Neural-network predictions for real and hypothetical materials.

[ML-DD-RSH-CAM] PdLa2BaO5 (P4/mbm, #127), N_O (remark: further charges may be stable): (0/+) thermodynamic transition level above the valence band edge = 1.78 eV
[ML-HSE06] TiMg6O8 (Fm-3m, #225), O_i (remark: further charges may be stable): (0/+) thermodynamic transition level above the valence band edge = 1.24 eV